## ScCd3RhAu3 [P-6]
ML-DFT (r2SCAN) results
rigidity modulus: 31.1 GPa

## Ba6AgAu2 [#58]
ML-DFT (PBEsol) results
electron-phonon resistivity at 300 K: 89 uOhm cm

## Zr3O [R-3c], (0001) surface
ML-DFT (r2SCAN) results
surface formation energy: 1.89 J m⁻²

## ordered Hg0.5Mg0.5Te0.5Se0.5 [#160], Mg vacancy (V_Mg)
ML-r2SCAN+rVV10 with HSE06 band edges results
remark: further charges may be stable
(0/-) CTL above the VBM: 0.13 eV

## stack with a mixed oxide of dysprosium (50%) and yttrium (50%) between amorphous SiO2 and amorphous HfO2 at a coverage of 3.6×10¹⁴ cations/cm²
ML-DFT (r2SCAN) results
remark: a learned potential made the glass; this method failed a lab check; the HfO2 is largely crystalline
threshold voltage shift: -0.390 V

## amorphous Mo74La26 oxide
ML-r2SCAN with HSE06's shift results
remark: a learned potential made the glass; this method failed a lab check
predicted Tauc band gap: 4.16 eV

## Ca4GeS5 [#139]
ML-DFT (r2SCAN) results
bulk modulus B: 61 GPa

## Ba3W2O9 [#167], Mn substitutional on W (Mn_W)
ML-hybrid DFT (HSE06) results
remark: further charges may be stable
(+/0) CTL above the VBM: 0.65 eV

## SiBC:H glass (49 at.% Si, 25 at.% B, 12 at.% C and 14 at.% H, mass density 2.339 g cm⁻³)
ML-r2SCAN+rVV10 results
remark: a learned potential made the glass
Young's modulus E: 141 GPa

## c-BN(110)–Er2Pt interface
ML-r2SCAN with HSE06 band edges results
remark: this method failed a lab check; 4f levels left out
n-type SBH: 2.80 eV

## tin [#141], isolated Ag impurity
ML-DFT (r2SCAN) results
enthalpy of solution from the pure element: 0.42 eV

## Hf10Bi9Pd3 [I-4]
ML-DFT (r2SCAN) results
predicted band gap: 0.00 eV